These calculated values have been blurred a little, so none is exact

approximate HSE06 gives the nearest-neighbour configuration of an interstitial N atom and Nb at a site normally held by Hf in monoclinic HfO2 (P21/c) (remark: Nb_Hf–N_i can rearrange into a lower defect; N_i can rearrange into a lower defect) a binding energy (positive if they attract) (Nb_Hf(+1) + N_i(+3) → Nb_Hf–N_i(+4)) of -0.3 eV.